ML-r²SCAN+rVV10 shifted to the HSE06 gap gives P8H14S4 (P-1) a direct optical absorption onset E_onset at 10 μm⁻¹ of 4.65 eV.
ML-r²SCAN+rVV10 shifted to the HSE06 gap predicts that NaGeCl3 (P21/c, no. 14) has a direct optical absorption onset E_onset at 10 μm⁻¹ of 4.53 eV.
ML-r²SCAN+rVV10 shifted to the HSE06 gap predicts that ScAs3S6 (R3, no. 146) has a direct optical absorption onset E_onset at 10 μm⁻¹ of 2.29 eV.
ML-r²SCAN shifted to the HSE06 gap predicts that Pa4Be9Sb2O24 (P-1, no. 2) has a direct optical absorption onset E_onset at 10 μm⁻¹ of 5.28 eV.
ML-r²SCAN shifted to the HSE06 gap gives lanthanum yttrium thallium oxide (LaYTl2O6) (R-3c, no. 167) a direct optical absorption onset E_onset at 10 μm⁻¹ of 3.60 eV.
ML-r²SCAN shifted to the HSE06 gap gives YBi2O4Br (P1, no. 1) a direct optical absorption onset E_onset at 10 μm⁻¹ of 4.18 eV.
ML-r²SCAN shifted to the HSE06 gap gives cesium silver bismuth fluoride (Cs2AgBiF6) (P21/c, no. 14) a direct optical absorption onset E_onset at 10 μm⁻¹ of 5.28 eV.
ML-r²SCAN shifted to the HSE06 gap+SOC gives Ca6UNiSb6O25 (Cm) a direct optical absorption onset E_onset at 10 μm⁻¹ of 4.55 eV.
ML-r²SCAN+rVV10 shifted to the HSE06 gap predicts that C20H22N2O10Se2Zr (C2/m) has a direct optical absorption onset E_onset at 10 μm⁻¹ of 4.12 eV.
ML-r²SCAN+rVV10 shifted to the HSE06 gap gives PbH2C10O4F12 (P-1, no. 2) a direct optical absorption onset E_onset at 10 μm⁻¹ of 5.20 eV.
ML-r²SCAN+rVV10 shifted to the HSE06 gap predicts that ordered SrTe0.5Se0.5 (P4/mmm, no. 123) has a direct optical absorption onset E_onset at 10 μm⁻¹ of 3.51 eV.
ML-r²SCAN shifted to the HSE06 gap gives yttrium indium sulfide (Y3InS6) (I-4m2, no. 119) a direct optical absorption onset E_onset at 10 μm⁻¹ of 3.59 eV.
ML-r²SCAN+U shifted to the HSE06 gap predicts that barium thallium cobalt fluoride (BaTl6Co6F22) (C2, no. 5) has a direct optical absorption onset E_onset at 10 μm⁻¹ of 5.04 eV.
ML-r²SCAN shifted to the HSE06 gap gives LiCo(OH)4 (P212121, no. 19) a direct optical absorption onset E_onset at 10 μm⁻¹ of 4.91 eV.
ML-r²SCAN+rVV10 shifted to the HSE06 gap gives C12H8Ge4O9 (Cm, no. 8) a direct optical absorption onset E_onset at 10 μm⁻¹ of 4.64 eV.
ML-r²SCAN+rVV10 shifted to the HSE06 gap gives beryllium strontium sulfide (BeSrS2) (P4/mmm, no. 123) a direct optical absorption onset E_onset at 10 μm⁻¹ of 4.53 eV.
ML-r²SCAN+rVV10 shifted to the HSE06 gap predicts that radium strontium nitride (RaSr2N2) (P-3m1, no. 164) has a direct optical absorption onset E_onset at 10 μm⁻¹ of 2.45 eV.
ML-r²SCAN+rVV10 shifted to the HSE06 gap predicts that PrGe6H4N2O6 (Pm, no. 6) has a direct optical absorption onset E_onset at 10 μm⁻¹ of 4.08 eV.
ML-r²SCAN+U shifted to the HSE06 gap predicts that Zr2InGaFe11O24 (Pna21, no. 33) has a direct optical absorption onset E_onset at 10 μm⁻¹ of 3.31 eV.
ML-r²SCAN+rVV10 shifted to the HSE06 gap gives NaPu2TlZn2Te6 (Cmcm, no. 63) a direct optical absorption onset E_onset at 10 μm⁻¹ of 2.20 eV.
ML-r²SCAN+rVV10 shifted to the HSE06 gap predicts that KAuBr3 (I4/mmm) has a direct optical absorption onset E_onset at 10 μm⁻¹ of 0.82 eV.
ML-r²SCAN+rVV10 shifted to the HSE06 gap predicts that Sr3AlInAs2P24 (P-4m2, no. 115) has a direct optical absorption onset E_onset at 10 μm⁻¹ of 2.56 eV.
ML-r²SCAN shifted to the HSE06 gap+SOC predicts that Ra3ScBi3 (Cmce) has a direct optical absorption onset E_onset at 10 μm⁻¹ of 1.50 eV.
ML-r²SCAN+rVV10 shifted to the HSE06 gap gives lithium calcium tin sulfide (Li2CaSnS4) (I-42m, no. 121) a direct optical absorption onset E_onset at 10 μm⁻¹ of 4.22 eV.
ML-r²SCAN shifted to the HSE06 gap+SOC gives CoHf3O4F6 (Fm-3m, no. 225) a direct optical absorption onset E_onset at 10 μm⁻¹ of 6.43 eV.
ML-r²SCAN shifted to the HSE06 gap gives Sr2Al2Se5 (Pbca) a direct optical absorption onset E_onset at 10 μm⁻¹ of 4.18 eV.
ML-r²SCAN+U shifted to the HSE06 gap gives lanthanum cobalt chromium oxide (La2CoCrO6) (P21/c, no. 14) a direct optical absorption onset E_onset at 10 μm⁻¹ of 3.47 eV.
ML-r²SCAN shifted to the HSE06 gap gives Tl3P5O14 (R3, no. 146) a direct optical absorption onset E_onset at 10 μm⁻¹ of 5.79 eV.
ML-r²SCAN shifted to the HSE06 gap gives K2AgMg2F7 (I4/mmm) a direct optical absorption onset E_onset at 10 μm⁻¹ of 7.90 eV.
ML-r²SCAN shifted to the HSE06 gap gives silver copper fluoride (AgCuF3) (Pmm2, no. 25) a direct optical absorption onset E_onset at 10 μm⁻¹ of 3.63 eV.
ML-r²SCAN+rVV10 shifted to the HSE06 gap predicts that strontium calcium tin chloride (SrCaSn2Cl8) (P2/m, no. 10) has a direct optical absorption onset E_onset at 10 μm⁻¹ of 4.42 eV.
ML-r²SCAN+rVV10 shifted to the HSE06 gap predicts that C13H21NO3 (P21, no. 4) has a direct optical absorption onset E_onset at 10 μm⁻¹ of 5.78 eV.